compound; symmetry; theory; result
potassium sodium chloride KNaCl2; P-1, #2; ML-r²SCAN+rVV10; estimated Eg^dir 5.73 eV
CdGd3H6Cl5O17; P1, #1; ML-r²SCAN+rVV10; largest gap in the vibrational density of states (VDOS) 2196 1/cm
nickel cobalt fluoride NiCoF4; Cmmm, #65; ML-r²SCAN+U; F_vib(100 K) 50.4 meV per atom
La6Ga2Pd; P-62m; ML-DFT (r2SCAN); width of the hyperbolic frequency range 0.000 eV
zinc ruthenium chloride Zn2RuCl6; C2/m, #12; ML-r²SCAN+rVV10 shifted to the HSE06 gap; birefringence (λ = 589 nm) 0.113
RbSn2As3O12; R-3c, #167; ML-DFT (r2SCAN); electron polaron effective mass 0.54 mₑ
W3Zn intermetallic; Cmmm, #65; ML-DFT (r2SCAN); solar absorptivity of the opaque material 39.0 %
Rb3BiSc2Se6; C2/m; ML-r²SCAN shifted to the HSE06 gap+SOC; estimated excess of the optical onset over the energy gap 0.176 eV